Predictions of a model fitted to DFT for known or invented materials.

amorphous Ge22Sb8Te70 was studied in ML-HSE (remark: a learned potential made the glass), where its estimated gap without tail states equals 1.20 eV. Within ML-HSE, amorphous Si86Sc14 oxynitride with 36% N (remark: a learned potential made the glass) is found to have an estimated gap with tail states of 4.26 eV. Within ML-HSE, amorphous Y0.52Mg0.34La0.14OxNy (N/(N+O) = 0.1) (remark: a learned potential made the glass) is found to have an estimated gap with tail states of 3.69 eV. Within ML-r²SCAN, amorphous Sb61Al39 oxynitride with 13% N (remark: a learned potential made the glass) is found to have an estimated gap with tail states of 2.44 eV. Within ML-HSE, amorphous Ge40Se41Si8Te11 (remark: a learned potential made the glass) is found to have an estimated gap without tail states of 1.77 eV. Within ML-r2SCAN+D3, amorphous As19Si8Te73 (remark: a learned potential made the glass) is found to have an estimated gap without tail states of 1.00 eV. Within ML-r2SCAN+D3, amorphous Sb14Se86 (remark: a learned potential made the glass) is found to have an estimated gap without tail states of 1.24 eV. Within ML-HSE, amorphous Sc0.54Si0.28Mg0.13Ti0.05O1.6 (remark: a learned potential made the glass) is found to have an estimated gap with tail states of 4.95 eV.